{"compound": "Rb6AuAs2", "space_group": "Ibam", "system": "(130) surface", "method": "ML-DFT-r2SCAN", "surface energy per unit area [J m-2]": 0.14}
{"compound": "Lu2IrI2 (lutetium iridium iodide)", "space_group": "P-3m1, No. 164", "system": "(0001) facet", "method": "ML-r2SCAN+rVV10", "surface energy per unit area [J m-2]": 0.10}
{"compound": "Na2MgLa2Te5 (sodium magnesium lanthanum telluride)", "space_group": "P3m1, No. 156", "system": "(11-20) facet", "method": "ML-DFT-r2SCAN", "surface energy per unit area [J m-2]": 0.47}
{"compound": "Cu5Au6In", "space_group": "P2/m", "system": "(001) surface", "method": "ML-DFT-r2SCAN", "surface energy per unit area [J m-2]": 0.95}
{"compound": "YInN2 (yttrium indium nitride)", "space_group": "R3m, No. 160", "system": "(11-20) facet", "method": "ML-DFT-r2SCAN", "surface energy per unit area [J m-2]": 1.36}
{"compound": "Sc4Ge3Ag2", "space_group": "C2/m, No. 12", "system": "(111) facet", "method": "ML-DFT-r2SCAN", "surface energy per unit area [J m-2]": 1.18}
{"compound": "Dy7AlS5", "space_group": "Cmcm", "system": "(112) surface", "method": "ML-DFT-r2SCAN", "surface energy per unit area [J m-2]": 1.01}
{"compound": "NaAg3Br4 (sodium silver bromide)", "space_group": "I-42m, No. 121", "system": "(001) facet", "method": "ML-r2SCAN+rVV10", "surface energy per unit area [J m-2]": 0.21}